Estimates for ideal, clean interfaces

rhombohedral B13C2(01-12)/orthorhombic CdP2(100)
functional: ML-predicted r2SCAN+rVV10
remark: this method failed a lab check: work of separation
work of separation: 2.38 J/m²

cubic Ni3Si(111)/cubic YPd3(111)
functional: ML-predicted r2SCAN+rVV10
work of separation: 3.39 J/m²

cubic SrTiO3(100)/cubic MnSe(100)
functional: ML-predicted r2SCAN+rVV10
work of separation: 1.43 J/m²

cubic CaS(100)/cubic KH(110)
functional: ML-predicted r2SCAN+rVV10
work of separation: 0.45 J/m²

hexagonal Tc(0001)/orthorhombic BaPd(010)
functional: ML-predicted r2SCAN+rVV10
work of separation: 1.92 J/m²

hexagonal MoSe2(0001)/orthorhombic Ca3GeO(110)
functional: ML-predicted r2SCAN+rVV10
work of separation: 0.71 J/m²

Sr(111) on Mo2C(111) (ζ-Fe2N structure)
functional: ML-predicted r2SCAN+rVV10
remark: this method has passed no lab check, and failed one on pairs that react
work of separation: 2.16 J/m²

Pd(111) on V-ended V2AlC(0001) (211 MAX structure)
functional: ML-predicted r2SCAN+rVV10
remark: this method has passed no lab check, and failed one on pairs that react
work of separation: 5.37 J/m²

cubic Co2MnSi(110)/cubic Co2FeAl(111)
functional: ML-predicted r2SCAN+rVV10
work of separation: 4.32 J/m²

orthorhombic PdGe(111)/rhombohedral Y2C(0001)
functional: ML-predicted r2SCAN+rVV10
work of separation: 2.97 J/m²

P63/mmc TaS2(0001) on Fm-3m PbS(111)
functional: ML-predicted r2SCAN+rVV10
remark: this method failed a lab check: work of separation
work of separation: 0.43 J/m²

cubic TbHg(110)/rhombohedral LiPb(11-20)
functional: ML-predicted r2SCAN+rVV10
work of separation: 1.63 J/m²

P4/mmm PdHg(101) on Cmcm Zr3AlN(001)
functional: ML-predicted r2SCAN+rVV10
work of separation: 2.84 J/m²

cubic V(110)/orthorhombic MgGeN2(100)
functional: ML-predicted r2SCAN+rVV10
remark: this method failed a lab check: work of separation
work of separation: 3.24 J/m²

Ir(111) on Sr-ended SrMoO3(001) (cubic perovskite structure)
functional: ML-predicted r2SCAN+rVV10
remark: this method has passed no lab check, and failed one on pairs that react
work of separation: 1.73 J/m²

tetragonal TaO2(110)/cubic Ni(111)
functional: ML-predicted r2SCAN+rVV10
work of separation: 1.96 J/m²